These calculated values have been blurred a little, so none is exact

approximate HSE06 run on HfZrO4 in Pc, W at a Hf site paired with an O_i interstitial, an ordered alloy (remark: W_Hf–O_i(-5) may not be converged; some electrons of W_Hf–O_i(-5) may be the host's own; W_Hf–O_i(-6) may not be converged; some electrons of W_Hf–O_i(-6) may be the host's own) finished: transition level for -5/-6 relative to the VBM = 5.29 eV
approximate HSE06 run on wurtzite GaN, nearest-neighbour pair of the P-on-N substitution and a single N interstitial (remark: P_N–N_i(+3) has rearranged away from the named sites) finished: transition level above valence band (+3/+1) = 1.13 eV
approximate HSE06 run on 4H-SiC in P63mc, nearest-neighbor pair of a N_i interstitial and titanium substituting for silicon (remark: Ti_Si–N_i can rearrange into a lower defect) finished: 0/-1 charge-state transition energy above the VBM = 1.4 eV
approximate HSE06 run on monoclinic ZrO2 in P21/c, magnesium atom occupying a zirconium site (remark: the host may rearrange around Mg_Zr(+2); the host may rearrange around Mg_Zr(+1)) finished: +2/+1 thermodynamic level (from VBM) = 0.43 eV